Neural-network predictions.

Calculations on Li on Mg's site in Sr2MgWO6 in I4/m (in the growth that favours it most) with ML-r²SCAN with HSE06 band edges (remark: further charges may be stable) yield a formation energy with Fermi level in mid gap of -0.11 eV.
With ML-r²SCAN+rVV10 with HSE06 band edges, we obtain for P4/nmm BaHBr(001) on R-3c GaBO3(10-11) a valence offset (film less substrate) of 2.67 eV.